Machine-learning estimates, not calculations

| Crystal | Method | Remark | Work of separation [J/m2] |
|---|---|---|---|
| P4/nmm ZrS(001) on F-43m BeS(100) | ML-estimated r2SCAN+rVV10 | this method failed a lab check: work of separation | 0.94 |
| cubic Cu3NbS4(110) on orthorhombic perovskite YScO3(001) | ML-estimated r2SCAN+rVV10 | - | 1.25 |
| hexagonal close-packed Os(10-10) on B2 TbZn(110) | ML-estimated r2SCAN+rVV10 | - | 4.07 |
| Ni(111) on Cu2O(111) (cuprite structure) | ML-estimated r2SCAN+rVV10 | this method failed a lab check: a work of adhesion's change between two substrates | 2.39 |
| cubic GeTe(111) on trigonal CaZn2As2(0001) | ML-estimated r2SCAN+rVV10 | - | 0.61 |
| monoclinic ZrTe3(001) on monoclinic TaSe3(001) | ML-estimated r2SCAN+rVV10 | - | 0.28 |
| tetragonal MoSi2(101) on hexagonal Mg(10-11) | ML-estimated r2SCAN+rVV10 | - | 2.19 |
| Fm-3m Au(111) on R-3m HgIn(01-12) | ML-estimated r2SCAN+rVV10 | - | 1.64 |
| cubic NiMnSb(100) on 2H delafossite AgAlO2(10-10) | ML-estimated r2SCAN+rVV10 | this method failed a lab check: work of separation | 1.61 |
| I4/m Hf5Te4(110) on P42/mnm IrO2(100) | ML-estimated r2SCAN+rVV10 | - | 2.55 |
| hexagonal AlN(0001)B on loellingite FeAs2(001) | ML-estimated r2SCAN+rVV10 | - | 2.57 |
| Fm-3m Ir(100) on R-3m Pt3Te4(0001) | ML-estimated r2SCAN+rVV10 | - | 2.52 |
| film of CuPd(110) on B-terminated ReB2(0001) | ML-estimated r2SCAN+rVV10 | this method has passed no lab check, and failed one on pairs that react | 2.99 |
| D03 Fe3Si(100) on CsCl-type VTc(110) | ML-estimated r2SCAN+rVV10 | - | 4.68 |
| rhombohedral CaPtF6(01-12) on rhombohedral MnTiO3(01-12) | ML-estimated r2SCAN+rVV10 | - | 1.18 |
| cubic LaSb(100) on cubic AuZn(110) | ML-estimated r2SCAN+rVV10 | - | 1.35 |
| hexagonal Cd(10-10) on hexagonal NiAs(10-11) | ML-estimated r2SCAN+rVV10 | - | 1.66 |
| Fm-3m TaC(100) on Fm-3m Yb(110) | ML-estimated r2SCAN+rVV10 | - | 1.74 |
| I4/m Ti5Se4(100) on Fm-3m GeTe(110) | ML-estimated r2SCAN+rVV10 | this method failed a lab check: work of separation | 0.44 |
| hexagonal WN(10-10) on face-centered cubic Pt(110) | ML-estimated r2SCAN+rVV10 | - | 2.51 |
| Pm-3m YMg(100) on Fm-3m Ca(111) | ML-estimated r2SCAN+rVV10 | - | 1.31 |
| Fm-3m Pd(100) on P63/mmc Ti(0001) | ML-estimated r2SCAN+rVV10 | - | 5.75 |
| α-Tl(0001) on rhombohedral ZnGeO3(0001) | ML-estimated r2SCAN+rVV10 | this method failed a lab check: work of separation | 0.66 |
| cubic GaSb(110) on orthorhombic perovskite GdGaO3(100) | ML-estimated r2SCAN+rVV10 | - | 0.53 |